In/3C-SiC(110) interface
functional: ML-r2SCAN with HSE06 band edges
remark: this method failed a lab check
electron barrier: 0.69 eV

MgB2 on diamond(111)
functional: ML-r2SCAN with HSE06 band edges
remark: this method failed a lab check
electron barrier: 4.60 eV